ML estimates for materials that may not exist (not first-principles results).

When Pa-3 MgTe2(100) on Fd-3m MgSc2S4(110) is calculated with ML-r²SCAN+rVV10 with HSE06 band edges, the hole barrier from the film into the substrate is 1.46 eV.